Machine-learning estimates, not calculations

| Compound | Symmetry | Case | Theory | Remark | Transition level above valence band (+1/0) [eV] |
|---|---|---|---|---|---|
| wurtzite GaN | P63mc | Al on Ga's site next to interstitial O | ML-predicted DFT-HSE06 | shallow levels aren't counted | 0.35 |
| monoclinic HfO2 | P21/c | Ca on Hf's site next to Re on Hf's site | estimated DFT-HSE06 | shallow levels aren't counted | 2.38 |